Predictions of a model fitted to DFT for known or invented materials (not first-principles results):

Calculations on an amorphous SiO2–HfO2 dielectric stack incorporating a layer of Ho–Dy–O with cation fractions of 75% Ho and 25% Dy with ML-r2SCAN meta-GGA (remark: a learned potential made the glass; this method failed a lab check; the HfO2 is largely crystalline) yield a V_th shift of -0.352 V.
With ML-r2SCAN meta-GGA, we obtain for amorphous SiO2/HfO2 with an oxide layer of Ho (remark: a learned potential made the glass; this method failed a lab check; the HfO2 is largely crystalline) a V_th shift of -0.340 V.
Calculations on an amorphous SiO2–HfO2 dielectric stack incorporating a layer of Tb–Ba–O with cation fractions of 50% Tb and 50% Ba with ML-r2SCAN meta-GGA (remark: a learned potential made the glass; this method failed a lab check; the HfO2 is largely crystalline) yield a V_th shift of -0.958 V.
With ML-r2SCAN meta-GGA, we obtain for an amorphous SiO2–HfO2 dielectric stack incorporating a layer of Ba–Rb–O with cation fractions of 50% Ba and 50% Rb (remark: a learned potential made the glass; this method failed a lab check; the HfO2 is largely crystalline) a V_th shift of -1.798 V.
With ML-r2SCAN meta-GGA, we obtain for an amorphous SiO2–HfO2 dielectric stack incorporating a layer of Tm–Na–O with cation fractions of 50% Tm and 50% Na (remark: a learned potential made the glass; this method failed a lab check; the HfO2 is largely crystalline) a V_th shift of -1.032 V.
Calculations on an amorphous SiO2–HfO2 dielectric stack incorporating a layer of Tb–Mg–O with cation fractions of 75% Tb and 25% Mg with ML-r2SCAN meta-GGA (remark: a learned potential made the glass; this method failed a lab check; the HfO2 is largely crystalline) yield a V_th shift of -0.408 V.
With ML-r2SCAN meta-GGA, we obtain for amorphous SiO2/HfO2 with an oxide layer of 50% La and 50% Pa (remark: a learned potential made the glass; this method failed a lab check; the HfO2 is largely crystalline) a V_th shift of -0.347 V.
With ML-r2SCAN meta-GGA, we obtain for amorphous SiO2/HfO2 with an oxide layer of 75% Ga and 25% Po (remark: a learned potential made the glass; this method failed a lab check; the HfO2 is largely crystalline) a V_th shift of -0.291 V.
With ML-r2SCAN meta-GGA, we obtain for an amorphous SiO2–HfO2 dielectric stack incorporating a layer of Al–Tc–O with cation fractions of 50% Al and 50% Tc (remark: a learned potential made the glass; this method failed a lab check; the HfO2 is largely crystalline) a V_th shift of -0.043 V.
Calculations on amorphous SiO2/HfO2 with an oxide layer of 75% Lu and 25% In with ML-r2SCAN meta-GGA (remark: a learned potential made the glass; this method failed a lab check; the HfO2 is largely crystalline) yield a V_th shift of -0.193 V.
With ML-r2SCAN meta-GGA, we obtain for an amorphous SiO2–HfO2 dielectric stack incorporating a layer of Al–Pa–O with cation fractions of 75% Al and 25% Pa (remark: a learned potential made the glass; this method failed a lab check; the HfO2 is largely crystalline) a V_th shift of 0.114 V.
Calculations on an amorphous SiO2–HfO2 dielectric stack incorporating a layer of Sn–Zr–O with cation fractions of 75% Sn and 25% Zr with ML-r2SCAN meta-GGA (remark: a learned potential made the glass; this method failed a lab check; the HfO2 is largely crystalline) yield a V_th shift of -0.057 V.